Learned estimates of DFT results for possibly hypothetical materials (not first-principles results):

When P4/mmm MnIr(110) on Fm-3m NiO(100) is calculated with ML-r2SCAN+rVV10 with HSE06 band edges (remark: this method failed a lab check), the electron injection barrier is 2.58 eV.
When bcc W(111) on an orthorhombic PbO(100) substrate is calculated with ML-r2SCAN+rVV10 with HSE06 band edges (remark: this method failed a lab check), the electron injection barrier is 0.33 eV.
We ran ML-r2SCAN+rVV10 with HSE06 band edges on fcc Al(110) on a tetragonal K2HgO2(001) substrate (remark: this method failed a lab check) and found that its electron injection barrier is 1.06 eV.
We ran ML-r2SCAN+rVV10 with HSE06 band edges on bcc K(110) on a tetragonal MgF2(100) substrate, coincidence cell 4 (remark: this method failed a lab check) and found that its electron injection barrier is 1.14 eV.
We ran ML-r2SCAN+rVV10 with HSE06 band edges on β-W(111) on a cubic SrSe(100) substrate (remark: this method failed a lab check) and found that its electron injection barrier is 0.53 eV.
When hexagonal Ti2AlC(0001) on an α-Zn2SiO4(21-31) substrate is calculated with ML-r2SCAN+rVV10 with HSE06 band edges (remark: this method failed a lab check), the electron injection barrier is 0.52 eV.
When Fm-3m Rh(111) on I-42d MgGeP2(110) is calculated with ML-r2SCAN+rVV10 with HSE06 band edges (remark: this method failed a lab check), the electron injection barrier is 0.85 eV.
We ran ML-r2SCAN+rVV10 with HSE06 band edges on cubic Pd13Te3(100) on an orthorhombic Ba2ZnAs2(010) substrate (remark: this method failed a lab check) and found that its electron injection barrier is 0.51 eV.
We ran ML-r2SCAN+rVV10 with HSE06 band edges on L21 Co2FeAl(100) on an ε-GaSe(0001) substrate (remark: this method failed a lab check) and found that its electron injection barrier is 0.75 eV.
We ran ML-r2SCAN+rVV10 with HSE06 band edges on tetragonal MnIr(101) on a chalcopyrite-type CuPN2(100) substrate (remark: this method failed a lab check) and found that its electron injection barrier is 2.28 eV.
We ran ML-r2SCAN+rVV10 with HSE06 band edges on hcp Os(10-11) on a rhombohedral RbSmO2(0001) substrate (remark: this method failed a lab check; 4f levels left out) and found that its electron injection barrier is 4.14 eV.
We ran ML-r2SCAN+rVV10 with HSE06 band edges on fcc Ag(100) on an orthorhombic Gd3NbO7(111) substrate, coincidence cell 4 (remark: this method failed a lab check; 4f levels left out) and found that its electron injection barrier is 1.21 eV.
We ran ML-r2SCAN+rVV10 with HSE06 band edges on rhombohedral Ni3C(01-12) on a trigonal CaSb2O6(10-11) substrate (remark: this method failed a lab check) and found that its electron injection barrier is 0.89 eV.
We ran ML-r2SCAN+rVV10 with HSE06 band edges on Pm-3m HoHg(110) on Cmcm SnSe(010) (remark: this method failed a lab check; 4f levels left out) and found that its electron injection barrier is -0.08 eV.
We ran ML-r2SCAN+rVV10 with HSE06 band edges on hexagonal Ti3Se4(11-20) on a rhombohedral Cs2O(0001) substrate (remark: this method failed a lab check) and found that its electron injection barrier is 1.67 eV.
When body-centered tetragonal In(101) on an orthorhombic Ag3PSe4(010) substrate is calculated with ML-r2SCAN+rVV10 with HSE06 band edges (remark: this method failed a lab check), the electron injection barrier is 0.39 eV.
We ran ML-r2SCAN+rVV10 with HSE06 band edges on Td-WTe2(001) on a rhombohedral MgPSe3(0001) substrate (remark: this method failed a lab check) and found that its electron injection barrier is 1.04 eV.
We ran ML-r2SCAN+rVV10 with HSE06 band edges on hexagonal WC(10-10) on a cubic BaSnO3(110) substrate (remark: this method failed a lab check) and found that its electron injection barrier is -0.44 eV.
We ran ML-r2SCAN+rVV10 with HSE06 band edges on orthorhombic Zr3AlN(010) on a tetragonal InGaSb2(100) [zincblende (110)] substrate (remark: this method failed a lab check) and found that its electron injection barrier is 0.02 eV.
When orthorhombic NiSi(001) on a cubic BeSe(110) substrate is calculated with ML-r2SCAN+rVV10 with HSE06 band edges (remark: this method failed a lab check), the electron injection barrier is 1.68 eV.
We ran ML-r2SCAN+rVV10 with HSE06 band edges on orthorhombic VB(001) on a rhombohedral MoS2(0001) substrate (remark: this method failed a lab check) and found that its electron injection barrier is 0.48 eV.
When cubic TiN(100) on a trigonal MgI2(0001) substrate is calculated with ML-r2SCAN+rVV10 with HSE06 band edges (remark: this method failed a lab check), the electron injection barrier is 0.18 eV.
When rhombohedral Ni3C(10-14) on a chalcopyrite ZnSnSb2(110) substrate is calculated with ML-r2SCAN+rVV10 with HSE06 band edges (remark: this method failed a lab check), the electron injection barrier is 0.27 eV.
We ran ML-r2SCAN+rVV10 with HSE06 band edges on bcc V(110) on a tetragonal Zr3GeO8(101) substrate (remark: this method failed a lab check) and found that its electron injection barrier is 0.96 eV.